At the ML-r2SCAN with HSE06's shift level, amorphous La39Ta37Al24 oxide (remark: a learned potential made the glass; this method failed a lab check) shows a predicted Tauc gap of 5.2 eV.
According to ML-r2SCAN with HSE06's shift, amorphous Ni82Ge18 oxide (remark: a learned potential made the glass; this method failed a lab check) has a predicted Tauc gap of 3.8 eV.
At the ML-r2SCAN with HSE06's shift level, amorphous Si80Y20 oxynitride with 54% N (remark: a learned potential made the glass; this method failed a lab check) shows a predicted Tauc gap of 4.7 eV.
According to ML-r2SCAN with HSE06's shift, a-ZrGeBOx (Zr:Ge:B = 54:25:21) (remark: a learned potential made the glass; this method failed a lab check) has a predicted Tauc gap of 5.3 eV.
According to ML-r2SCAN with HSE06's shift, a-ScTiLaHfOx (Sc:Ti:La:Hf = 31:29:22:18) (remark: a learned potential made the glass; this method failed a lab check) has a predicted Tauc gap of 4.5 eV.
According to ML-r2SCAN with HSE06's shift, amorphous hafnium titanium zirconium oxide (Hf₀.₆₆Ti₀.₂₁Zr₀.₁₃O₂) (remark: a learned potential made the glass; this method failed a lab check) has a predicted Tauc gap of 4.3 eV.
At the ML-r2SCAN with HSE06's shift level, amorphous Ge56Nb18Al15Hf11 oxide (remark: a learned potential made the glass; this method failed a lab check) shows a predicted Tauc gap of 4.7 eV.
At the ML-r2SCAN with HSE06's shift level, a-SnZrInOx (Sn:Zr:In = 51:30:19) (remark: a learned potential made the glass; this method failed a lab check) shows a predicted Tauc gap of 3.2 eV.